Output of a DFT surrogate for possibly hypothetical materials (not simulated directly):

When TlNaSrS2 (C2/m) is calculated with ML-r2SCAN+rVV10, the hole effective mass is 1.52 mₑ.
When RbZnCl3 (#136) is calculated with ML-r2SCAN+rVV10, the hole effective mass is 2.25 mₑ.
When KAsWO6 (#149) is calculated with ML-r²SCAN, the hole effective mass is 5.4 mₑ.
We ran ML-r2SCAN+U on SrNi2(SbO4)2 (#148) and found that its hole effective mass is 6.4 mₑ.
We ran ML-r²SCAN on CHCuN7 (P212121) and found that its hole effective mass is 7.7 mₑ.
When C12H14Br4O4 (C2/c) is calculated with ML-r2SCAN+rVV10, the hole effective mass is 5.8 mₑ.
We ran ML-r²SCAN on Cs2GeSi (#120) and found that its hole effective mass is 2.66 mₑ.
When LiMnI3 (#148) is calculated with ML-r2SCAN+U+rVV10, the hole effective mass is 1.72 mₑ.
When Na3Al2Sn2BiO11 (#71) is calculated with ML-r²SCAN, the hole effective mass is 3.14 mₑ.
When Al2Ge9Te6Se8O4 (#186) is calculated with ML-r2SCAN+rVV10, the hole effective mass is 1.25 mₑ.
We ran ML-r²SCAN on LiVRhGa (#216) and found that its hole effective mass is 0.59 mₑ.
When NaF (#57) is calculated with ML-r2SCAN+rVV10, the hole effective mass is 5.8 mₑ.
When CaLa2Se4 (#166) is calculated with ML-r2SCAN+rVV10, the hole effective mass is 1.01 mₑ.
We ran ML-r²SCAN on Mg3ZnO4 (#166) and found that its hole effective mass is 2.31 mₑ.
When Ca2SiC2O6 (#129) is calculated with ML-r²SCAN, the hole effective mass is 1.99 mₑ.
When BeMn2O8 (#164) is calculated with ML-r2SCAN+rVV10, the hole effective mass is 3.5 mₑ.
We ran ML-r2SCAN+U on Mo2O2BrCl5 (#4) and found that its hole effective mass is 13.0 mₑ.
We ran ML-r2SCAN+rVV10 on EuAt2 (#62) and found that its hole effective mass is 32.3 mₑ.
We ran ML-r²SCAN on RbBa2Al3O7 (#11) and found that its hole effective mass is 7.8 mₑ.
We ran ML-r²SCAN on YBO3 (#62) and found that its hole effective mass is 2.04 mₑ.
We ran ML-r²SCAN on Ga4PtC3O14 (#8) and found that its hole effective mass is 7.9 mₑ.
We ran ML-r2SCAN+rVV10 on Zr2RhO6 (#12) and found that its hole effective mass is 3.10 mₑ.
When BiB2OsSeS3 (#14) is calculated with ML-r²SCAN, the hole effective mass is 1.02 mₑ.
We ran ML-r2SCAN+rVV10 on C10H8Br2N2Pb (C2/c) and found that its hole effective mass is 2.70 mₑ.
We ran ML-r²SCAN on RbInHfO4 (#11) and found that its hole effective mass is 3.4 mₑ.
When ZnNiMnO4 (#91) is calculated with ML-r2SCAN+U, the hole effective mass is 3.7 mₑ.
We ran ML-r²SCAN on YIn3O6 (P-1) and found that its hole effective mass is 4.2 mₑ.
When MnGeO3 (#148) is calculated with ML-r2SCAN+U, the hole effective mass is 5.2 mₑ.
When Na2Ni2PtO6 (#12) is calculated with ML-r2SCAN+U, the hole effective mass is 3.7 mₑ.
When Pb10H15AsO (#4) is calculated with ML-r2SCAN+rVV10, the hole effective mass is 0.81 mₑ.
We ran ML-r2SCAN+rVV10 on KPbVS4 (P21/m) and found that its hole effective mass is 1.42 mₑ.
We ran ML-r²SCAN on BaLu2Se4 (#63) and found that its hole effective mass is 0.76 mₑ.